Estimates, from a fitted model

ML-estimated T_m [kelvin]:
Fe7B3, 1728
AlTi2C0.52N0.48, 2353
Y26Ir8In9, 1442
K3As2, 944
Ta5Ge3, 2445
Ge2H2O3, 503
Cs2SeBr6 [Fm-3m], 903
I3NbO, 726
SrICl, 975
Cd2Ge, 711
CSe3O8, 549
Zn2Tb3Cl13, 774
fluorine (F), 78.0
Rb0.6Cs0.4Cl [#225], 916
Y2Si17 [R-3m], 1213
InHoO3, 2361
CaI, 1229
MoGe2O5 [#12], 1268
ZrCuSi, 1917
YTi3, 1661
Fe3Rb [#119], 1091
Ti3Ge2, 2204
Cu2.05Mn0.98Sn0.99Se3.2Te0.8, 991
OsBr2, 887
FCl, 176
Pb2V3Se2, 1318
RhSn3, 1136
TbNa3I6, 819
MnCs2Cl6, 716
Cu0.3Cd0.7O2H0.24, 953
Ag2Hf [#139], 1569
ScP2, 1580